# Surrogate-model predictions for possibly hypothetical materials (not first-principles results)

formula  space group  method  lowest plasma frequency [eV]
Ba6Si2Ge  P-62m  ML-r2SCAN meta-GGA  0.26